{"formula": "NbSn2Bi", "sg": "Fmmm", "xc": "ML-r2SCAN+rVV10", "bare plasma frequency ωpl [eV]": 3.64}
{"formula": "TiMnAuP", "sg": "P21/m", "case": "(001) surface", "xc": "ML-DFT (r2SCAN)", "surface energy σ [J/m^2]": 1.11}
{"formula": "monoclinic Lu2SiO5 (LSO)", "sg": "C2/c, #15", "xc": "ML-DFT (r2SCAN)", "hole mass [m_0]": 4.7}
{"formula": "single-layer antimonene/Pb(110) interface", "xc": "ML-r2SCAN+rVV10 with HSE06 band edges", "remark": "this method failed a lab check", "Schottky barrier height for electrons [eV]": 0.64}
{"formula": "Al alloyed with Hf (T = 600 K)", "xc": "ML-DFT (r2SCAN)", "free energy change per solute atom on segregation from the bulk to grain boundaries [eV]": -0.33}
{"formula": "(010)-oriented orthorhombic Mn5Ni surface", "sg": "Cmmm, #65", "xc": "ML-r2SCAN+rVV10", "surface energy σ [J/m^2]": 2.10}
{"formula": "monoclinic Ti3Ni3PdAs4", "sg": "Pm, #6", "xc": "ML-DFT (r2SCAN)", "predicted energy gap [eV]": 0.00}
{"formula": "V2C(110)/Ge2Sb2Te5(0001) contact", "xc": "ML-r2SCAN+rVV10 with HSE06 band edges", "remark": "this method failed a lab check", "Schottky barrier height for electrons [eV]": 0.07}
{"formula": "β-Ga2O3(100) covered by MoB", "xc": "ML-r2SCAN with HSE06 band edges", "remark": "this method failed a lab check", "Schottky barrier height for electrons [eV]": 0.29}
{"formula": "Zr2Rh3In2", "sg": "R-3m", "xc": "ML-DFT (r2SCAN)", "bare plasma frequency ωpl [eV]": 3.55}
{"formula": "tetragonal NaLiPo", "sg": "P4/nmm, #129", "xc": "ML-DFT (r2SCAN)", "optical dielectric constant calculated with r2SCAN": 5.56}
{"formula": "amorphous Sb59Al29La12 oxide", "xc": "an ML model of a learned potential", "mass density [g cm⁻³]": 4.48}
{"formula": "ScFe2CoC", "sg": "P4/mmm", "case": "(101) surface", "xc": "ML-DFT (r2SCAN)", "work function Φ [eV]": 3.57}
{"formula": "MgZnSb2", "sg": "Pca21", "xc": "ML-DFT (r2SCAN)", "modulus of rigidity (G) [GPa]": 23.4}
{"formula": "(10-10)-oriented hexagonal TaMnFe3Ge surface", "sg": "P6_3mc, #186", "xc": "ML-RPBE", "C adsorption energy (RPBE) [eV]": 1.09}
{"formula": "(110)-oriented orthorhombic CaScRhO4 surface", "sg": "Imma, #74", "case": "from the bulk band edges", "xc": "ML-hybrid DFT (HSE06)", "ionisation energy [eV]": 4.55}
{"formula": "triclinic CeSc3V3BO12", "sg": "P-1, #2", "case": "T = 300 K", "xc": "ML-r2SCAN+U", "lattice thermal conductivity without isotope scattering [W m-1 K-1]": 4.5}
{"formula": "(011)-oriented monoclinic Ba3AlP3 surface", "sg": "P2_1/c, #14", "case": "from the bulk band edges", "xc": "ML-r2SCAN+rVV10", "ionisation energy [eV]": 2.74}
{"formula": "orthorhombic Zn3MoN4", "sg": "Pmn2_1, #31", "case": "Va_Zn migration, ion charge: 2, path: the easiest", "xc": "ML-r2SCAN on a learned potential's paths", "migration energy [eV]": 1.21}
{"formula": "amorphous Al0.48Si0.52", "xc": "ML-DFT (r2SCAN)", "remark": "a learned potential made the glass", "energy of formation [eV atom⁻¹]": 0.12}
{"formula": "La2Zr2O7(110)/NbRuSb(110)", "xc": "ML-r2SCAN+rVV10", "remark": "this method failed a lab check", "interfacial work of separation [J/m^2]": 1.06}
{"formula": "amorphous As0.45Te0.44S0.11", "xc": "ML-hybrid DFT (HSE06)", "remark": "a learned potential made the glass", "predicted band gap Eg excluding band-tail states [eV]": 1.49}
{"formula": "tetragonal Y2Ni3RhSi4", "sg": "P-4m2, #115", "xc": "ML-DFT (r2SCAN)", "E_form [eV atom⁻¹]": -0.95}
{"formula": "tetragonal MgRu3Rh7S6O12", "sg": "I4/m, #87", "xc": "ML-DFT (r2SCAN)", "remark": "without LO-TO splitting", "top zone-centre optical mode [cm-1]": 708}
{"formula": "Sc12Ni2As6AuSe8", "sg": "P4/n", "xc": "ML-DFT (r2SCAN)", "predicted energy gap [eV]": 0.00}
{"formula": "monoclinic Mg2ZnTe3", "sg": "Cc, #9", "case": "Fe-for-Mg substitution", "xc": "ML-r2SCAN+rVV10 with HSE06 band edges", "remark": "further charges may be stable", "(0/-1) acceptor level above the valence band [eV]": 2.31}
{"formula": "Ta3Re/amorphous HfO2 interface", "xc": "ML-DFT (r2SCAN)", "remark": "a learned potential made the glass; this method failed a lab check", "gate electrode EWF [eV]": 3.76}
{"formula": "amorphous Nb0.66Hf0.34O2.33", "xc": "ML-DFT (r2SCAN)", "remark": "a learned potential made the glass", "zero-frequency dielectric constant": 20.5}
{"formula": "In0.375Ga0.625As0.6875Sb0.3125/In0.75Al0.25As0.8125Sb0.1875 on InP0.6875Sb0.3125(001)", "xc": "ML-HSE06 + spin-orbit coupling", "remark": "this method failed a lab check", "valence-band offset (first layer minus the second layer) [eV]": 0.28}
{"formula": "hexagonal BN(0001)/cubic PbTiO3(100) interface", "xc": "ML-r2SCAN+rVV10 with HSE06 band edges", "valence-band offset (film minus the substrate) [eV]": -0.49}
{"formula": "tetragonal LuB3O6", "sg": "I4_1/acd, #142", "xc": "ML-DFT (r2SCAN)", "E_form [eV atom⁻¹]": -2.91}
{"formula": "perovskite TlCrO3", "xc": "ML-r2SCAN+U and HSE06", "static relative permittivity": 22.1}